Machine-learning estimates, not calculations

formula & symmetry & system & method & remark & result \\
\hline
beta-Ga2O3 & - & K on the Ga sublattice immediately neighbouring Ge occupying one Ga site & ML-predicted HSE06 & - & binding energy (positive if they attract) (Ge_Ga(+1) + K_Ga(+1) → Ge_Ga–K_Ga(+2)) 0.1 eV \\
monoclinic HfO2 & P21/c & first-neighbour pair formed by a single S atom replacing O and a single Cr interstitial & estimated HSE06 & shallow levels aren't counted & +2/+1 ionization level above the VBM 2.88 eV \\
monoclinic ZrO2 & - & diffusing Zn interstitials in charge state +2 & ML-estimated HSE06 & - & energy barrier for diffusion (excluding formation) 2.11 eV \\
alpha-quartz SiO2 & - & single Hf atom replacing Si and the Zn-on-Si substitution side by side & ML-estimated HSE06 & shallow levels aren't counted & transition level above valence band (+1/0) 0.12 eV \\
4H-silicon carbide & - & vanadium-on-silicon substitution complexed with a beryllium-on-silicon substitution & ML-DFT-HSE06 & - & binding energy (positive if they attract) (Be_Si(-1) + vanadium_Si(0) → Be_Si–vanadium_Si(-1)) 1.14 eV \\
bixbyite Y2O3 & - & Ag on Y's site next to Zr on Y's site & ML-estimated HSE06 & shallow levels aren't counted & +1/0 level relative to the VBM 1.01 eV \\
orthorhombic Si2N2O & - & complex of carbon at an oxygen site and sulfur substituting for oxygen & surrogate HSE06 & - & neutral binding energy 0.55 eV \\
diamond cubic Si & Fd-3m & O interstitial next to interstitial O & estimated HSE06 & - & binding energy of the pair in charge state 0 0.64 eV \\
rutile SnO2 & - & Te_O-Zn_Sn complex & ML-predicted HSE06 & shallow levels aren't counted & thermodynamic 0/-1 level above the valence band 2.12 eV \\
zinc-blende GaAs & F-43m & first-neighbour pair formed by one Mn atom in an interstitial position and substitutional Cl on the As site & ML-HSE06 & - & binding energy evaluated at the valence band's top -0.76 eV \\
β-Si3N4 & P63/m & O on N's site next to Sr on Si's site & ML-estimated HSE06 & - & reaction energy gain for O_N(+1) + Sr_Si(-2) → O_N–Sr_Si(-1) 3.05 eV \\
rutile TiO2 & P42/mnm & Si_Ti-Zn_Ti complex & ML-predicted HSE06 & - & binding energy at E_F = mid-gap 0.14 eV \\
α-Al2O3 & R-3c & K_Al-Mn_Al complex & ML-HSE06 & - & binding energy (positive if they attract) (Fermi level at the valence band's top) -0.3 eV \\
zinc-blende ZnSe & F-43m & nearest-neighbor pair of copper on the zinc site and beryllium on the zinc site & surrogate HSE06 & - & binding energy (positive if they attract) (Be_Zn(0) + Cu_Zn(0) → Be_Zn–Cu_Zn(0)) 0.12 eV \\
h-BN & P63/mmc & 1NN complex of the Si_B substitutional defect with the Li_B substitutional defect & ML-predicted HSE06 & shallow levels aren't counted & -2/-3 charge-state transition energy above the VBM 5.17 eV \\
bixbyite In2O3 & - & Ga on In's site next to interstitial N & ML-HSE06 & shallow levels aren't counted & depth of the +2/+1 level below the CBM 1.17 eV \\
InP & F-43m & migration of interstitial tungsten, zinc-blende, charge +6 & ML-r2SCAN & - & long-range migration barrier 2.64 eV \\
argutite (GeO2) & - & nearest-neighbor pair of a N_O substitution and beryllium in place of one germanium atom & estimated HSE06 & shallow levels aren't counted & transition level above valence band (+2/+1) 1.28 eV \\
wurtzite GaN & - & B_Ga-C_i complex & surrogate HSE06 & - & binding energy (positive if they attract) (between neutral defects) 1.73 eV \\
bulk 2H-WSe2 & - & substitutional Ti on the W sublattice beside Al replacing a W atom & estimated HSE06 & shallow levels aren't counted & transition level above valence band (-1/-2) 0.56 eV \\
rhombohedral LaAlO3 & R-3c & C_Al substitutional defect directly beside P occupying one Al site & surrogate HSE06 & - & E_B (neutral) 0.92 eV \\
SiGe & F-43m & vanadium migration by the interstitial mechanism, ordered zinc-blende, charge -1 & estimated HSE06 hybrid DFT & - & migration barrier 1.32 eV \\
tetragonal SrTiO3 & - & Li_Ti substitutional defect adjacent to Cu at a site normally held by Ti & estimated HSE06 & - & binding energy (positive if they attract) (Fermi level at the host's own trapped hole's level) 0.68 eV \\
GaSb & - & vacancy-mediated Nb_Ga (V_Ga partner) in charge state 0, zinc-blende & ML-r2SCAN & - & migration barrier 1.73 eV \\
wurtzite AlN & - & Zr substituting for Al as a nearest neighbour of substitutional Mn on the Al site & ML-HSE06 & shallow levels aren't counted & energy of the +3/+2 transition below the conduction band bottom 5.57 eV \\
bixbyite Sc2O3 & - & arsenic substituting for oxygen paired with an extra, interstitial cobalt atom & ML-HSE06 & - & binding energy (positive if they attract) (As_O(+5) + Co_i(+2) → As_O–Co_i(+7)) -1.77 eV \\
diamond-cubic Ge & - & one Ni atom in an interstitial position in the first coordination shell of one Ag atom in place of a host Ge atom & surrogate HSE06 & - & complex binding energy for total charge 0 0.79 eV \\
ZnS & - & substitutional N on the S sublattice diffusing with a S vacancy [+1], zinc-blende & ML-predicted HSE06 & - & rate-limiting migration barrier 2.1 eV \\